Machine-learning estimates, not calculations

{"compound": "AgTcO₄(001) (I4₁/a) covered by W(100) (Im3̄m)", "method": "ML-estimated r2SCAN+rVV10", "remark": "this method failed a lab check: work of separation", "work of separation [J/m²]": 3.45}
{"compound": "Ba₂SnO₄(001) (I4/mmm) covered by KNO₃(112̄0) (R3m)", "method": "ML-estimated r2SCAN+rVV10", "work of separation [J/m²]": 0.38}